Surrogate-model predictions

crystal, theory, remark, work of separation [J/m²]
MgAu (100) (Pm-3m)/sodium peroxide (10-10) (P-62m) junction, ML-r2SCAN+rVV10, this method failed a lab check: work of separation, 2.01
Ba₂ZnAs₂ (010) (Ibam)/tin selenide (010) (Cmcm) junction, ML-r2SCAN+rVV10, -, 0.62
P63/mmc SrAgP(0001) on Fm-3m PbS(111), ML-r2SCAN+rVV10, -, 2.06
FeNi₃ (110) (Pm-3m)/Si₂CN₄ (100) (Aea2) junction, ML-r2SCAN+rVV10, this method failed a lab check: work of separation, 1.92
P63/mmc V2AlC(0001) on Pm-3n Nb3Ge(111), ML-r2SCAN+rVV10, -, 4.28
iridium (111) deposited on hafnium carbide (110) (rock salt type), ML-r2SCAN+rVV10, "this method has passed no lab check, and failed one on pairs that react", 4.98
I4/m Ti5Se4(110) on I4/m Nb4N5(100), ML-r2SCAN+rVV10, -, 1.69
molybdenum phosphide (0001) (P-6m2)/nickel disilicide (111) (Fm-3m) junction, ML-r2SCAN+rVV10, -, 4.3
rubidium selenide (110) (Fm-3m)/TmNiSb (110) (F-43m) junction, ML-r2SCAN+rVV10, -, 0.88
Zr₃Ge (100) (P4₂/n)/silica (001) (I-42d) junction, ML-r2SCAN+rVV10, this method failed a lab check: work of separation, 2.76
Fd-3m PrPt2(100) on P4/mmm MnPt(001), ML-r2SCAN+rVV10, -, 3.68
ZrRu (110) (Pm-3m)/scandium arsenide (100) (Fm-3m) junction, ML-r2SCAN+rVV10, -, 2.41
P41212 SiO2(101) on Cmc21 Si2N2O(010), ML-r2SCAN+rVV10, -, 2.44
gold (111) (Fm-3m)/Co₂MnAl (100) (Fm-3m) junction, ML-r2SCAN+rVV10, -, 3.38
hafnium diboride (10-11) (P6/mmm)/tantalum diboride (10-12) (P6/mmm) junction, ML-r2SCAN+rVV10, -, 3.28
Ta₂Ni (101) (I4/mcm)/titanium monoboride (101) (Pnma) junction, ML-r2SCAN+rVV10, -, 5.41
Co₂FeSi (100) (Fm-3m)/chromium aluminum carbide (0001) (P6₃/mmc) junction, ML-r2SCAN+rVV10, -, 5.25
ZrIr₃ (100) (Pm-3m)/iridium (110) (Fm-3m) junction, ML-r2SCAN+rVV10, -, 5.73
P63/mmc Zr2InN(0001) on Aem2 Bi2TeO5(100), ML-r2SCAN+rVV10, this method failed a lab check: work of separation, 4.16
Ti(0001) on ZrC(001) (rock salt structure), ML-r2SCAN+rVV10, "this method has passed no lab check, and failed one on pairs that react", 3.53
TbMg (111) (Pm-3m)/zinc oxide (10-10) (P6₃mc) junction, ML-r2SCAN+rVV10, this method failed a lab check: work of separation, 2.66
iron monostannide (10-10) (P6/mmm)/palladium monosilicide (011) (Pnma) junction, ML-r2SCAN+rVV10, -, 2.14
zirconium disilicide (010) (Cmcm)/copper zinc germanium sulfide (001) (I-42m) junction, ML-r2SCAN+rVV10, this method failed a lab check: work of separation, 2.04
LaGa₂ (0001) (P6/mmm)/SrPd₅ (0001) (P6/mmm) junction, ML-r2SCAN+rVV10, -, 3.91
diiridium phosphide (110) (Fm-3m)/Cu₂HgGeS₄ (103) (I-42m) junction, ML-r2SCAN+rVV10, this method failed a lab check: work of separation, 1.57
P6322 Ni3N(0001) on P21 Te2O5(001), ML-r2SCAN+rVV10, this method failed a lab check: work of separation, 1.54
Mo₅Ge₃ (101) (I4/mcm)/titanium diantimonide (110) (I4/mcm) junction, ML-r2SCAN+rVV10, -, 2.61
Pm-3m HfRu(100) on Fm-3m Rh2P(100), ML-r2SCAN+rVV10, -, 5.64
P6/mmm LaGa2(10-11) on P63/mmc Zr3Al3C5(0001), ML-r2SCAN+rVV10, -, 2.13
Ca(001) on NaTaO3(120) (orthorhombic perovskite structure), ML-r2SCAN+rVV10, this method failed a lab check: a work of adhesion's change between two substrates, 1.29
I-42d AgGaTe2(101) on I41/amd YPO4(100), ML-r2SCAN+rVV10, -, 0.29
Pnnm NiSb2(101) on I4/mmm Ba4As2O(110), ML-r2SCAN+rVV10, this method failed a lab check: work of separation, 0.74